Estimates for ideal, clean interfaces

At the ML-estimated r²SCAN+rVV10 level, CsHgF₃(110) (Pm3̄m) on InGaP₂(100) (P4̄m2) [zincblende (110)] shows a work of interfacial separation of 1.33 J/m^2.

According to ML-estimated r²SCAN+rVV10, I4/mcm Ir3Si(101) on P6/mmm LaZn5(0001) has a work of interfacial separation of 4.12 J/m^2.